We used a machine-learned model to estimate what the named method would give for every value below; these are not calculations or measurements. Some random noise has been added.

[ML-predicted HSE06] The binding energy (positive if they attract) (between neutral defects) for a nearest-neighbor Au_Ge–Au_Ge pair in quartz-type germanium oxide is 1.11 eV.
Applied to a cobalt interstitial defect next to a titanium interstitial defect (Co_{i}–Ti_{i}) in alpha-aluminum(III) oxide, ML-predicted HSE06 gives the complex binding energy (> 0 is attractive) for neutral defects as 1.71 eV.
With ML-predicted HSE06, the binding energy (neutral defects, > 0 is attractive) for Br on Se's site next to interstitial B in 2H-WSe2 (P63/mmc) is 1.0 eV.
ML-predicted HSE06 | the O_{P}–Hf_{i} center in zinc-blende indium phosphide | binding energy (positive if they attract) (between neutral defects) | 1.25 eV
For the binding energy (positive if they attract) (between neutral defects) for a defect pair of Be-site Nb and Au at an interstitial site in wurtzite beryllia, the ML-predicted HSE06 value is about 2.6 eV.
Next is the Se–Zr complex (Se_O–Zrᵢ) in bixbyite In₂O₃ (Ia3̄, #206), where ML-predicted HSE06 puts the binding energy (positive if they attract) (between neutral defects) at about -0.6 eV.
Applied to C on O's site next to Nb on Zn's site in wurtzite ZnO (P63mc), ML-predicted HSE06 gives the binding energy (positive if they attract) (between neutral defects) as 4.1 eV.
The ML-predicted HSE06 data give the binding energy (positive if they attract) (between neutral defects) for a pair made of tungsten-site zirconium and an iron interstitial defect in 2H-WSe2 (P63/mmc) as 1.3 eV.
Estimated binding energy (positive if they attract) (between neutral defects) for the Vac_Cd–Mo_Cd complex in cadmium telluride (ML-predicted HSE06): about 1.27 eV.
The ML-predicted HSE06 value of the defect-pair binding energy for MoS2 monolayer containing one Ga atom in place of a host Mo atom and the C adatom as nearest neighbours (remark: all defects neutral) is about 2.5 eV.
For the Nb interstitial adjacent to a Sc-on-Al substitution in rhombohedral perovskite lanthanum aluminate, the ML-predicted HSE06 association energy for neutral pair from neutral constituents (positive means attraction) is 1.13 eV.
What does ML-predicted HSE06 give for the pairing energy (positive means attraction) for neutral defects of the As–vacancy complex (As_O–v_Sc) in C-type scandium(III) oxide? about 5.3 eV.
The ML-predicted HSE06 number for the binding energy Eb for neutral pair from neutral constituents (positive means attraction) of a vacancy of O next to P on O's site in rutile SnO2 (P42/mnm) is about 2.05 eV.
